ML-r2SCAN+rVV10 gives Tl2Sb2TeSe2S (#146) (temperature: 300) a lattice contribution to the thermal conductivity at 300 K (directional average, single isotope per element, r2SCAN + BTE) of 0.5 W/mK.
ML-r2SCAN+rVV10 gives C18H18N4O10S2 (P-1) a hole effective mass of 9 mₑ.
ML-DFT-r2SCAN predicts that Rh5PtFe3 (#187) has a predicted energy gap of 0.0 eV.
ML-r2SCAN+rVV10 gives the AgMg(110)/Ti-terminated TiB2(0001) interface (remark: this method failed a lab check) a work of interfacial separation per unit area of 3.1 J m⁻².